Surrogate-model predictions

formula, theory, remark, work of separation [J/m²]
fcc Cu(111)/tetragonal Nb4N5(001) interface, ML-r2SCAN+rVV10, -, 1.83
orthorhombic Pd3B(001)/cubic TiPtSn(110) interface, ML-r2SCAN+rVV10, this method failed a lab check: work of separation, 3.09